Estimates for ideal, clean interfaces

* Ir(111)/Al(100) interface: ML-r2SCAN+rVV10 work of separation 5.7 J/m²
* Bi$_2$Ir$_2$O$_7$(100)/Ba$_4$As$_2$O(001) interface: ML-r2SCAN+rVV10 (remark: this method failed a lab check: work of separation) work of separation 2.4 J/m²